Estimated by a model fitted to DFT

When Al_int, q = -1 in SiGe [F-43m] (ordered zinc-blende) is calculated with estimated r2SCAN, the energy barrier for diffusion (excluding formation) is 1.06 eV.